These calculated values have been blurred a little, so none is exact

Formula, Space group, System, Theory, "Binding energy of the complex (Nb_Hf (q = +1) + H_i (q = -1) -> (Nb_Hf-H_i) (q = 0), energy released on pairing) [eV]"
monoclinic hafnium oxide, P2_1/c, nearest-neighbor Nb_Hf–H_i pair, approximate HSE, 0.63